Ga23S77 glass (at.%) was studied in ML-HSE06 (remark: a learned potential made the glass), where its predicted bandgap without tail states equals 2.37 eV.